## BeNi6Nb in Pm-3m
ML-DFT-r2SCAN results
Poisson ratio (ν): 0.300

## Sn6Mn4Mg in R-3m
ML-DFT-r2SCAN results
Poisson ratio (ν): 0.231